According to ML-r²SCAN+rVV10 with HSE06 band edges, a Si dopant on a P site in monoclinic AlSr2GeP (space group P2_1/m) (remark: further charges may be stable) has an acceptor ionization energy (0/-) of 0.40 eV.
At the ML-r²SCAN+rVV10 level, the (31-4) surface of Zr2Sb2H (space group C2/m) shows a surface energy σ of 1.20 J/m2.
At the ML-r2SCAN level, monoclinic Rb6Ba2As2Pb13O29 (space group Pm) shows an optical permittivity ε_opt of 4.41.
At the ML-r2SCAN level, Cd and Ti on each other's sites in Ti2Cd2N (space group P-3m1) (charge: 0) shows an energy required to interchange two atoms on nearby lattice sites of 3.16 eV.
At the ML-r2SCAN level, tetragonal Rh2CaGe (space group P4/mmm) shows a formation energy per atom of -0.63 eV atom⁻¹.
At the ML-r²SCAN+rVV10 with HSE06 band edges level, cubic ZrO2(111) covered by Hf3Ge(100) (remark: this method failed a lab check) shows an E_c − E_F at the interface of 0.81 eV.
According to ML-HSE06, a F dopant on an O site in tetragonal SiTe8Se7O32 (space group I-4m2) (remark: further charges may be stable) has a (+/0) defect level above the top of the valence band of 2.60 eV.
According to ML-r2SCAN, monoclinic MnSrMg5 (space group C2/c) has a formation energy per atom of 0.05 eV atom⁻¹.